Calculated results with some random noise added

bulk 2H-WS2, O_S-V_S pair / approximate HSE06 / transition level above valence band (0/-1) 0.95 eV
monoclinic HfO2, N replacing an O atom next to interstitial F / approximate HSE06 (remark: N_O–F_i(+3) can rearrange into a lower defect; the host may rearrange around N_O–F_i(+3); N_O–F_i(+2) can rearrange into a lower defect; the host may rearrange around N_O–F_i(+2); N_O–F_i can rearrange into a lower defect) / +3/+2 level below the conduction band minimum 3.9 eV
diamond cubic Si, Te_Si-Si_i pair / approximate HSE06 (remark: the host may rearrange around Te_Si–Si_i(0)) / binding energy when E_F lies at mid-gap 1.61 eV
wurtzite AlN (P63mc), Si on the Al sublattice next to the Y-on-Al substitution / approximate HSE06 / complex binding energy with E_F at the valence band's top -0.05 eV
rhombohedral LaAlO3 (R-3c), H_i-H_i complex / approximate HSE06 / binding energy of the neutral pair 4.32 eV
HfZrO4 (Pc), N_O-W_Hf pair, an ordered alloy / approximate HSE06 (remark: a level of N_O–W_Hf may be missing) / E(0/-1) − E_VBM 3.52 eV
α-Al2O3, Zn on Al's site next to Zn on Al's site / approximate HSE06 / 0/-1 level, VBM-referenced 0.48 eV
diamond, 1NN complex of the Mg-on-C substitution with N occupying one C site / approximate HSE06 / Fermi-level-dependent binding energy at the conduction band's bottom 2.1 eV
β-Ga2O3, single O vacancy with Ti on the Ga sublattice as its nearest neighbour / approximate HSE06 / binding energy with pair and constituents neutral -0.2 eV
4H-SiC (P63mc), complex of C on the Si site and a F atom occupying a C site / approximate HSE06 / ε(+3/+2) above the valence band maximum 0.72 eV
anatase TiO2, N_O-N_O complex / approximate HSE06 (remark: a level of N_O–N_O may be missing) / position of the +2/-2 level above the VBM 3.52 eV
wurtzite GaN, N monovacancy in the first coordination shell of the As_N substitutional defect / approximate HSE06 / association energy for As_N(0) + v_N(+1) → As_N–v_N(+1) 0.56 eV
zinc-blende GaAs, nearest-neighbor pair of a V_Ga vacancy and a carbon atom occupying an arsenic site / approximate HSE06 (remark: C_As–v_Ga can rearrange into a lower defect; v_Ga can rearrange into a lower defect) / binding energy of the -3 complex -0.47 eV
crystalline InGaZnO4, with Ga and Zn ordered in rows, F on O's site next to Sn on In's site / approximate HSE06 (remark: at or just beyond a band edge in HSE06) / energy of the +2/0 transition below the conduction band bottom -0.13 eV
cubic Y2O3 (Ia-3), Ge at an Y site next to a N atom occupying an O site / approximate HSE06 / location of ε(+3/+1) above the valence band edge 2.09 eV
cubic Sc2O3 (Ia-3), Zr on the Sc sublattice next to a single Zr atom replacing Sc / approximate HSE06 / binding energy for E_F pinned at mid-gap -0.38 eV
monoclinic ZrO2, aluminum on the zirconium site paired with an Al_Zr substitution / approximate HSE06 / energy lowering upon pairing, Al_Zr(-1) + Al_Zr(-1) → Al_Zr–Al_Zr(-2) 0.29 eV
hafnon, HfSiO4, complex of nitrogen in place of one oxygen atom and titanium substituting for hafnium / approximate HSE06 / transition level below conduction band (+3/+2) 5.75 eV
zircon, ZrSiO4, P-on-Si substitution in the first coordination shell of a single O vacancy / approximate HSE06 / energy of the -1/-3 transition above the valence band top 5.34 eV
sinoite (Si2N2O), C on the N sublattice and C at a site normally held by N on neighbouring sites / approximate HSE06 / binding energy for E_F pinned at mid-gap -0.37 eV
fluorite CaF2, vacancy of Ca next to a vacancy of Ca / approximate HSE06 (remark: the host may rearrange around v_Ca–v_Ca(-1); the host may rearrange around v_Ca(0)) / binding energy (positive if they attract) (v_Ca(-1) + v_Ca(0) → v_Ca–v_Ca(-1)) 1.69 eV
diamond-cubic Ge, P_Ge-V_Ge pair / approximate HSE06 / charge-neutral pair binding energy 1.93 eV
α-quartz SiO2, As_Si substitutional defect as a nearest neighbour of Mg on the Si sublattice / approximate HSE06 (remark: the host may rearrange around As_Si–Mg_Si(+2); the host may rearrange around Mg_Si(+1); a lower state of Mg_Si(+1) may be missing) / defect-pair binding energy for As_Si(+1) + Mg_Si(+1) → As_Si–Mg_Si(+2) 0.89 eV
GeO2 (P3121), S interstitial [0], α-quartz / approximate r2SCAN / rate-limiting migration barrier (along [0 0 1]) 1.14 eV
hexagonal La2O3 (P-3m1), complex of a Ge atom occupying a La site and Si substituting for La / approximate HSE06 / charge-conserving binding energy for Ge_La(-1) + Si_La(+1) → Ge_La–Si_La(0) 1.06 eV
bixbyite In2O3, aluminum on the indium site paired with a Hf_In substitution / approximate HSE06 / binding energy (positive if they attract) (Al_In(0) + Hf_In(+1) → Al_In–Hf_In(+1)) -0.33 eV
wurtzite ZnO (P63mc), 1NN complex of the Sn-on-Zn substitution with substitutional Ga on the Zn site / approximate HSE06 / neutral-state association energy -0.18 eV
ZnS (F-43m), Br(i) carrying total charge -1, zinc-blende / approximate r2SCAN / activation energy for migration (in all three dimensions) 0.45 eV
tetragonal SrTiO3 (I4/mcm), Nb occupying one Ti site as a nearest neighbour of one Sc atom in place of a host Ti atom / approximate HSE06 (remark: sensitive to the host's soft mode; the perfect host can distort, which the reference lacks) / binding energy with the Fermi level at mid-gap -0.41 eV
zinc-blende InP (F-43m), P_In substitution paired with S substituting for P / approximate HSE06 / binding energy (Fermi level at the conduction band's bottom) 1.02 eV
bulk 2H-MoS2, nearest-neighbour configuration of one C atom in place of a host S atom and substitutional P on the S site / approximate HSE06 (remark: C_S–P_S(-2) has its parts in two layers) / binding energy (positive if they attract) (C_S(-1) + P_S(-1) → C_S–P_S(-2)) 0.43 eV
MgO (Fm-3m), N on O's site next to Na on Mg's site / approximate HSE06 (remark: N_O–Na_Mg(+4) may not be converged) / ε(+4/+3) measured down from the conduction band edge 6.4 eV